Neural-network predictions (not first-principles results).

| Formula | Space group | Case | Functional | Remark | Result |
|---|---|---|---|---|---|
| monoclinic Hf₂Se₃ | P2₁/m, monoclinic | - | ML-r²SCAN+rVV10 | - | ρλ 159 ×10⁻¹⁶ Ω m² |
| monoclinic SrGa₂O₄ | P2₁/c, monoclinic | La substitutional on Sr (La_Sr), in the growth environment that most promotes this defect | ML-r²SCAN with HSE06 band edges | further charges may be stable | energy of formation for net charge +1 with the electron chemical potential at the VBM -3.4 eV |
| monoclinic Ca₂Cu₂InS₅ | C2/m, monoclinic | - | ML-HSE06 | - | estimated minimum vertical gap between the valence and conduction bands 0.7 eV |
| Zr3Au on Si(110) | - | - | ML-r²SCAN with HSE06 band edges | this method failed a lab check | p-type Schottky barrier 0.8 eV |